Estimates, from a fitted model

For each compound: ML-estimated thermal conductivity k [W/m·K]; ML-estimated Young's modulus E [gigapascals]; ML-estimated bulk modulus [GPa]; ML-estimated volume per atom V₀ [Å³]; ML-estimated Debye temperature [kelvin]
Al5Gd3Ge4O20 | 2.94 149 121 12.46 481
Tl4GeS3 | 0.55 26.1 22.8 26.9 130
Hf3Sr4S10 | 1.17 92 74 24.0 292
BaTbAgTe3 (Cmcm) | 0.80 51 37.9 31.8 175
Cu2Gd7PO11 | 2.03 154 138 14.21 361
Cu2Cs2S5 | 0.87 24.5 19.2 27.1 174
FeCs2Se2 | 0.85 21.8 18.3 35.7 134
Si2.25Ge0.75N3.71O0.22 | 19.3 282 195 11.47 815